formula, method, valence offset (film less substrate) [eV]
BaO(100)/Ta3N5(110) heterojunction, ML-r2SCAN+rVV10 with HSE06 band edges, -1.03
F-43m HfPdSn(110) on Fd-3m Ge(110), ML-r2SCAN+rVV10 with HSE06 band edges, -0.22